# Learned estimates of DFT results for materials that may not exist

| formula | space group | system | functional | remark | result |
|---|---|---|---|---|---|
| P4mm barium titanate (110) deposited on I-42d zinc cyanamide (100) | - | - | ML-r2SCAN+rVV10 with HSE06 band edges | - | valence offset (film less substrate) -0.63 eV |
| K2RbBa6Re3O18 | No. 26 | - | ML-DFT-HSE06 | - | electronic permittivity 3.63 |
| AlAsP (P content 56.25%)–AlAsP (P content 43.75%) heterointerface on GaAs(001) | - | - | ML-HSE06 + SOC | this method failed a lab check | hole barrier from the first layer into the second -0.04 eV |
| Mg0.6Sr0.4O gate dielectric on gallium nitride | - | - | ML-r2SCAN with hybrid band edges | a learned potential made the glass; this method failed a lab check | electron barrier 1.17 eV |
| LaRhPtAl5 | Imm2 | (110) surface | ML-DFT-r2SCAN | - | work function 3.52 eV |
| Sc3IrZn8 | No. 160 | - | ML-DFT-r2SCAN | - | bulk modulus 113 GPa |
| MgO | Fm-3m | In on Mg's site | ML-DFT-HSE06 | further charges may be stable | transition level above valence band (+1/0) 5.79 eV |
| amorphous Sc0.74Si0.21Zr0.05O0.72N0.61 | - | - | ML-r2SCAN with HSE06's shift | a learned potential made the glass; this method failed a lab check | estimated Tauc gap 3.65 eV |
| amorphous Si0.54Sc0.3Y0.16O1.62N0.1 | - | - | ML-DFT-r2SCAN | a learned potential made the glass | estimated gap with tail states 3.91 eV |
| Y3Ga5Te12 | P4/nbm | - | ML-r2SCANh | - | electronic permittivity 9.8 |
| tantalum carbide (001) (rock salt type) covered by CuPd (110) | - | - | ML-r2SCAN+rVV10 | this method failed a lab check | work of separation 2.87 J/m² |
| K2LiAs7 | No. 65 | - | ML-r2SCAN+rVV10 | - | estimated band gap 1.03 eV |
| LaPd2Au3 | Imm2 | (123) surface | ML-RPBE | - | adsorption energy of CO by RPBE -0.96 eV |
| Ba16Y3MgGa2Sn6 | No. 156 | - | ML-DFT-PBEsol | - | shear modulus 11.9 GPa |
| InGaAs2 (110)–ScSn2 interface | - | - | ML-DFT-r2SCAN | - | interface energy 0.06 J/m² |
| potassium niobate–YLuO3 heterointerface on BaSnO3(001) | - | - | an ML model of a dielectric-dependent hybrid + SOC | this method failed a lab check | electron barrier from the first layer into the second 3.60 eV |
| amorphous La42Hf27Pb24Si7 oxide | - | - | ML-r2SCAN with HSE06's shift | a learned potential made the glass; this method failed a lab check | estimated Tauc gap 3.48 eV |
| Sb | R-3m | dilute Ca solute | ML-r2SCAN+rVV10 | - | heat of solution from its element -1.09 eV |
| ThHfPd6 | No. 194 | - | ML-DFT-r2SCAN | - | estimated band gap 0.00 eV |
| Pnma Ir3Si4(100) on Fm-3m Rb2Se(111) | - | - | ML-r2SCAN+rVV10 with HSE06 band edges | this method failed a lab check | electron barrier 0.56 eV |
| Li3Sc2PaS6 | No. 12 | neutral S vacancy, under sulfur-rich conditions | ML-r2SCAN+rVV10 | - | formation energy 4.77 eV |
| P4/nmm BaHfN2 (001) deposited on Fm-3m magnesium sulfide (100), lattice match 2 | - | - | ML-r2SCAN+rVV10 with HSE06 band edges | - | valence offset (film less substrate) 1.08 eV |
| TiTaPd6 | No. 194 | - | ML-DFT-r2SCAN | - | estimated band gap 0.00 eV |
| ScSmO3 gate dielectric on indium arsenide | - | - | ML-r2SCAN with hybrid band edges | a learned potential made the glass; this method failed a lab check; 4f levels left out | electron barrier 3.25 eV |